Estimates from a network trained on simulations for materials that may not exist (not first-principles results):

With ML-r2SCAN+rVV10, we obtain for ordered Rb2Li2Hg3Te2.5Se2.5 (R3m) a κL (avg., isotopically pure, 300 K, r2SCAN-BTE) of 0.41 W m-1 K-1.
Calculations on CsFeAs (P4/nmm) (at 300 K) with ML-r2SCAN+rVV10 yield a lattice thermal conductivity κ_pure of isotopically pure material of 3.05 W m-1 K-1.
Calculations on TlZnCr4S3O16 (P-1) (at 300 K) with ML-r2SCAN+U yield a lattice thermal conductivity κ_pure of isotopically pure material of 1.95 W m-1 K-1.
Calculations on ordered KIn0.5Al0.5Te2 (I-4) with ML-r2SCAN+rVV10 yield a κL (avg., isotopically pure, 300 K, r2SCAN-BTE) of 0.48 W m-1 K-1.
With ML-r²SCAN, we obtain for CaLaBaTaO6 (P21) (temperature: 300) a κL (avg., isotopically pure, 300 K, r2SCAN-BTE) of 1.68 W m-1 K-1.
Calculations on Cs3AlO3 (P21/c) (300 K) with ML-r²SCAN yield a lattice thermal conductivity κ_pure of isotopically pure material of 0.64 W m-1 K-1.
With ML-r2SCAN+rVV10, we obtain for Tl4PdP2S8 (P-1) (300 K) a lattice thermal conductivity κ_pure of isotopically pure material of 0.40 W m-1 K-1.
Calculations on SrAl2O(BO3)2 (R-3c) (300 K) with ML-r²SCAN yield a lattice thermal conductivity κ_pure of isotopically pure material of 2.36 W m-1 K-1.
Calculations on K2TiCo6As3O18 (P21) (300 K) with ML-r2SCAN+U yield a lattice thermal conductivity κ_pure of isotopically pure material of 2.25 W m-1 K-1.
Calculations on Ca2LaAgF8 (I4/mmm) with ML-r²SCAN yield a κL (avg., isotopically pure, 300 K, r2SCAN-BTE) of 2.84 W m-1 K-1.
With ML-r²SCAN, we obtain for Mg3Al9Sn3As5P10 (Pmm2) (temperature: 300) a κL (avg., isotopically pure, 300 K, r2SCAN-BTE) of 21.1 W m-1 K-1.
With ML-r²SCAN, we obtain for Y2C2O7 (P41212) (temperature: 300) a κL (avg., isotopically pure, 300 K, r2SCAN-BTE) of 2.40 W m-1 K-1.
Calculations on Cu3GaAl2Se6 (C2) with ML-r²SCAN yield a κL (avg., isotopically pure, 300 K, r2SCAN-BTE) of 5.9 W m-1 K-1.
Calculations on ordered In0.25Ga0.75BP2 (Pbcn) (300 K) with ML-r²SCAN yield a lattice thermal conductivity κ_pure of isotopically pure material of 20.2 W m-1 K-1.
Calculations on BaSr2V2O8 (Pna21) (300 K) with ML-r²SCAN yield a lattice thermal conductivity κ_pure of isotopically pure material of 1.01 W m-1 K-1.
With ML-r²SCAN, we obtain for Li2ThP2 (P-3m1) a κL (avg., isotopically pure, 300 K, r2SCAN-BTE) of 7.2 W m-1 K-1.